# Neural-network predictions for real and hypothetical materials (not simulated directly)

| Crystal | Functional | Remark | Valence-band edge of the first layer above that of the second layer [eV] |
|---|---|---|---|
| GaAs/In0.75Al0.25As on Ge(110) | ML-HSE06 with spin–orbit coupling | this method failed a lab check | -0.20 |
| In0.75Ga0.25As0.4375P0.5625–In0.3125Ga0.6875As0.6875Sb0.3125 heterointerface (substrate: InP(001)) | ML-HSE06 with spin–orbit coupling | this method failed a lab check | -0.55 |
| GeSn (Sn fraction 0.125)–SiGe (Ge fraction 0.0625) heterointerface (substrate: Ge(110)) | ML-HSE06 with spin–orbit coupling | this method failed a lab check | 0.80 |
| GaPSb (Sb fraction 0.6875)–MgSeTe (Te fraction 0.0625) heterointerface (substrate: InP(001)) | ML-HSE06 with spin–orbit coupling | this method failed a lab check | 2.00 |
| SiGe (Ge fraction 0.21875)–Ge heterointerface (substrate: Si0.6875Ge0.3125(001)) | ML-HSE06 with spin–orbit coupling | this method failed a lab check | -0.79 |
| GaSb/In0.875Ga0.125As0.5Sb0.5 on In0.125Ga0.875Sb(001) | ML-HSE06 with spin–orbit coupling | this method failed a lab check | 0.18 |
| InGaP (In fraction 0.5)–ZnSSe (Se fraction 0.875) heterointerface (substrate: GaAs(001)) | ML-HSE06 with spin–orbit coupling | this method failed a lab check | 0.44 |
| AlAs0.6875Sb0.3125/AlP0.25Sb0.75 on In0.9625Ga0.0375P(110) | ML-HSE06 with spin–orbit coupling | this method failed a lab check | -0.35 |
| InAsP (P fraction 0.75)–AlPSb (Sb fraction 0.625) heterointerface (substrate: InP(001)) | ML-HSE06 with spin–orbit coupling | this method failed a lab check | -0.32 |
| InAs0.9375P0.0625/In0.3125Al0.6875As on InP(001) | ML-HSE06 with spin–orbit coupling | this method failed a lab check | 0.40 |
| In0.0625Ga0.9375Sb/In0.375Al0.625As on GaSb(001) | ML-HSE06 with spin–orbit coupling | this method failed a lab check | 0.72 |
| InAlAs (In fraction 0.1875)–AlAsSb (Sb fraction 0.875) heterointerface (substrate: GaSb(001)) | ML-HSE06 with spin–orbit coupling | this method failed a lab check | -0.30 |
| AlGaSb (Al fraction 0.375)–Al0.8125Ga0.1875As0.25Sb0.75 heterointerface (substrate: InP(001)) | ML-HSE06 with spin–orbit coupling | this method failed a lab check | 0.42 |
| InGaAs (In fraction 0.3125)–ZnSSe (Se fraction 0.75) heterointerface (substrate: GaAs(001)) | ML-HSE06 with spin–orbit coupling | this method failed a lab check | 1.11 |
| Al0.3125Ga0.6875As0.5625P0.4375/GaAs0.875Sb0.125 on GaAs(001) | ML-HSE06 with spin–orbit coupling | this method failed a lab check | -0.54 |
| AlAsSb (Sb fraction 0.125)–Zn0.4375Cd0.5625Se0.1875Te0.8125 heterointerface (substrate: InP(001)) | ML-HSE06 with spin–orbit coupling | this method failed a lab check | -0.28 |